{"formula": "Zr2Al2AgAu14", "sg": "P21", "xc": "ML-DFT-r2SCAN", "plasma frequency [eV]": 3.49}
{"formula": "Hf2V5Co3Ge8", "sg": "Cm", "xc": "ML-DFT-r2SCAN", "plasma frequency [eV]": 1.34}
{"formula": "WOs2Ir", "sg": "P2/m", "xc": "ML-DFT-r2SCAN", "plasma frequency [eV]": 6.19}
{"formula": "tetragonal Rh2TaGa", "sg": "P4/mmm", "xc": "ML-DFT-r2SCAN", "plasma frequency [eV]": 6.12}
{"formula": "cubic Mg3W2Al18", "sg": "Fd-3m", "xc": "ML-DFT-r2SCAN", "plasma frequency [eV]": 2.37}
{"formula": "rhombohedral BaAl2FeH2", "sg": "R3", "xc": "ML-DFT-r2SCAN", "plasma frequency [eV]": 0.89}
{"formula": "hexagonal Sr3IrIn3Si2", "sg": "P-62m", "xc": "ML-DFT-r2SCAN", "plasma frequency [eV]": 3.33}
{"formula": "BaAs2", "sg": "Pnma", "xc": "ML-r2SCAN+rVV10", "plasma frequency [eV]": 0.80}
{"formula": "tetragonal Sr2ZrAl2InSn3Pt5", "sg": "P-4m2", "xc": "ML-DFT-r2SCAN", "plasma frequency [eV]": 3.68}
{"formula": "tetragonal Ta2Cu9Al", "sg": "P4/mmm", "xc": "ML-DFT-r2SCAN", "plasma frequency [eV]": 4.06}
{"formula": "tetragonal Hf2CrIn", "sg": "P4/mmm", "xc": "ML-DFT-r2SCAN", "plasma energy in r2SCAN [eV]": 3.39}
{"formula": "tetragonal Ti5IrPd4", "sg": "P4/mmm", "xc": "ML-DFT-r2SCAN", "plasma frequency [eV]": 4.20}
{"formula": "Ca2SnN2", "sg": "Cmce", "xc": "ML-DFT-r2SCAN", "plasma frequency [eV]": 1.29}
{"formula": "Hf3GaSi3", "sg": "Imm2", "xc": "ML-DFT-r2SCAN", "plasma frequency [eV]": 3.71}
{"formula": "monoclinic Zr3Sc7BiAs3", "sg": "P2_1/m", "xc": "ML-DFT-r2SCAN", "plasma frequency [eV]": 1.71}
{"formula": "IrPdSi2", "sg": "Pmc21", "xc": "ML-DFT-r2SCAN", "plasma frequency [eV]": 3.91}
{"formula": "Sc2Ir6C", "sg": "Fm-3m", "xc": "ML-DFT-r2SCAN", "plasma frequency [eV]": 4.86}
{"formula": "tetragonal NbNi9Ag2", "sg": "P4/mmm", "xc": "ML-DFT-r2SCAN", "plasma frequency [eV]": 3.08}
{"formula": "La3PtZn5", "sg": "P-62m", "xc": "ML-DFT-r2SCAN", "plasma frequency [eV]": 3.23}
{"formula": "orthorhombic Ti8FeC4", "sg": "P2_12_12", "xc": "ML-DFT-r2SCAN", "plasma frequency [eV]": 1.86}
{"formula": "cubic Er2Ni21B6", "sg": "Fm-3m", "xc": "ML-DFT-r2SCAN", "plasma frequency [eV]": 2.82}
{"formula": "monoclinic Ba14Sn35Ge23RhAu", "sg": "C2/c", "xc": "ML-DFT-r2SCAN", "plasma frequency [eV]": 1.47}
{"formula": "cubic TaMn2", "sg": "Fd-3m", "xc": "ML-DFT-r2SCAN", "plasma frequency [eV]": 2.31}
{"formula": "tetragonal Mg2Ru6P5", "sg": "I4/mmm", "xc": "ML-DFT-r2SCAN", "plasma frequency [eV]": 3.64}